At the ML-r2SCAN level, LaMoO4F (lanthanum fluoride molybdate) [P2_1/c, #14] shows a predicted band gap of 4.33 eV.